# Machine-learning estimates for possibly hypothetical materials

| Formula | Symmetry | Case | Method | Remark | Result |
|---|---|---|---|---|---|
| interface of In0.375Al0.375Ga0.25As0.625P0.375 with In0.9375Al0.0625P, (110) orientation, at the in-plane lattice constant of In0.625Ga0.375As | - | - | ML-HSE06+SOC | this method failed a lab check | electron barrier from the first layer into the second -0.1 eV |
| hexagonal Co3Ga9In8Ni3Si | P63/mmc | - | ML-r2SCAN | - | bulk modulus 95 GPa |
| Ge54Te46 glass | - | - | ML-r2SCAN | a learned potential made the glass | static dielectric constant 31 |
| Ce2Ho2O7 | Fd-3m | (110) surface | ML-r²SCAN+rVV10 | 4f levels left out | ionization potential 5.5 eV |
| Te74S11Si9Ga6 glass | - | - | ML-r²SCAN+D3 | a learned potential made the glass | predicted gap without tail states 1.0 eV |
| MoO_x-inserted amorphous SiO2/HfO2 | - | - | ML-r2SCAN | a learned potential made the glass; this method failed a lab check; the HfO2 is largely crystalline | threshold shift -0.25 V |
| monoclinic CaP2Si | C2/c | temperature: 300 | ML-r2SCAN | - | mean lattice thermal conductivity with one isotope of each element at 300 K by the Boltzmann equation in r2SCAN 2.3 W/(m K) |
| monoclinic Br11CdGeMn3Rb | P2/c | - | ML-r²SCAN+U+rVV10 | - | hole mass 3 m_e |
| SiO2/HfO2 (amorphous, oxide dipole layer with Th/Lu = 75/25) | - | - | ML-r2SCAN | a learned potential made the glass; this method failed a lab check; the HfO2 is largely crystalline | threshold shift -0.33 V |
| triclinic Ca2GaH3I4 | P1 | - | ML-r2SCAN | - | shear modulus 6 GPa |
| BL Nb2S | - | - | ML-r²SCAN+rVV10 | this method failed a lab check | work of separation 0.55 J/m² |
| tetragonal CaN4Sc2Sn | I4/mmm | - | ML-G0W0 with spin-orbit coupling | - | predicted band gap 1.8 eV |
| HfSn on 4H-SiC(000-1) | - | - | ML-r²SCAN with HSE06 band edges | this method failed a lab check | electron barrier 1.2 eV |
| interface of La0.5Y0.5Al0.25Sc0.75O3 with NaSbO3, (001) orientation, at the in-plane lattice constant of PbHf0.75Ti0.25O3 | - | - | an ML model of a dielectric-dependent hybrid+SOC | this method failed a lab check | electron barrier from the first layer into the second -4.0 eV |
| cubic Au8Pd4Ti2Zn3 | Ia-3 | - | ML-r2SCAN | - | shear modulus 40 GPa |
| rhombohedral CoGd3Ni | R3c | - | ML-r2SCAN | - | bulk modulus 57 GPa |